* TiFeIr4Zn2 (P4/mmm, #123): ML-r2SCAN meta-GGA resistivity ρ at 300 K 13 μΩ·cm
* ZrSSe (2L): ML-r2SCAN+rVV10 (remark: this method failed a lab check) work of separation W_sep 0.28 J m-2
* CaPd2As2 (P4/nmm, #129), one palladium and one calcium atom with their lattice sites swapped, charge: 0: ML-r2SCAN meta-GGA E_f (close antisite pair) 2.4 eV
* Ta3Sc on an amorphous Al2O3 substrate: ML-r2SCAN meta-GGA (remark: a learned potential made the glass) unrelaxed work of separation 3.7 J m-2
* Cs4Lu4ZnCd3S12 (Cmcm): ML-r2SCAN+rVV10 (remark: without LO-TO splitting) highest phonon wavenumber at q = 0 (without LO–TO splitting) 349 cm-1
* MgZnS2 (Pmc21, #26), substitutional Mn impurity at the Zn site (Mn_{Zn}): ML-HSE06 hybrid DFT (remark: further charges may be stable) (+/0) defect level above the top of the valence band 0.1 eV
* SrAuTiTe3 (P21/m, #11): ML-r2SCAN+rVV10 (remark: without LO-TO splitting) highest phonon wavenumber at q = 0 (without LO–TO splitting) 205 cm-1
* NbC(100) (Fm-3m) on top of PbS(100) (Fm-3m): ML-r2SCAN+rVV10 with HSE06 band edges (remark: this method failed a lab check) n-type Schottky barrier -0.4 eV